Machine-learning estimates, not calculations

compound & functional & remark & work of separation [J/m^2] \\
\hline
Bi$_{2}$Ir$_{2}$O$_{7}$(110) on LaInO$_{3}$(100) & ML-predicted r2SCAN+rVV10 & this method failed a lab check: work of separation & 1.86 \\
KErTe$_{2}$(11-20) on Si(111) & ML-predicted r2SCAN+rVV10 & - & 1.27 \\